Machine-learning estimates, not calculations

Crystal	Method	Ideal work of separation (W_sep) [J m-2]
palladium (111)/potassium (110)	surrogate r²SCAN+rVV10	1.52
copper aluminum disulfide (101)/lithium chloride (100)	surrogate r²SCAN+rVV10	0.24